Machine-learning estimates, not calculations

At the ML-estimated HSE06 level, a cadmium atom occupying a silicon site paired with a vacancy on the silicon site in α-quartz SiO2 shows a complex binding energy for total charge -2 of 2.19 eV. At the estimated HSE06 level, the P-on-Ga substitution and a single Zn atom replacing Ga side by side in InGaZnO4 in P2/m (an ordered alloy) shows a binding energy with the Fermi level at mid-gap of 0.92 eV. At the ML-estimated HSE06 level, the B_C-Te_C complex in 4H-SiC shows a stabilization energy of the pair in B_C(0) + Te_C(+2) → B_C–Te_C(+2) of 0.54 eV. According to ML-HSE06, substitutional Mo on the Ga site and substitutional C on the O site on neighbouring sites in β-Ga2O3 in C2/m has a complex binding energy with E_F at mid-gap of -0.17 eV. At the ML-predicted HSE06 level, a V_O vacancy next to a N atom at an interstitial site in monoclinic HfO2 in P21/c shows a binding energy (positive if they attract) (v_O(+2) + N_i(+3) → v_O–N_i(+5)) of -0.52 eV. According to ML-predicted HSE06, the V_S-Be_i complex in 2H-WS2 in P63/mmc has a binding energy (Fermi level at the conduction band's bottom) of 1.78 eV. According to estimated HSE06, interstitial Cr immediately neighbouring one Cl atom in an interstitial position in theta-Al2O3 has an energy lowering upon pairing, Cl_i(0) + Cr_i(+1) → Cl_i–Cr_i(+1) of 0.86 eV. At the ML-predicted HSE06 level, Y on In's site next to a vacancy of O in bixbyite In2O3 shows a complex binding energy, Y_In(0) + v_O(+2) → Y_In–v_O(+2) of -0.14 eV.